Approximate values from a learned model for materials that may not exist.

| Compound | Symmetry | Functional | Bulk modulus [GPa] |
|---|---|---|---|
| Sr$_{2}$AlIr$_{3}$Pt$_{4}$O$_{18}$ | Pm, monoclinic | ML-r²SCAN | 147 |
| Rb$_{4}$Nb$_{3}$Co$_{6}$Sn$_{2}$Au$_{10}$ | P1, triclinic | ML-r²SCAN | 43.5 |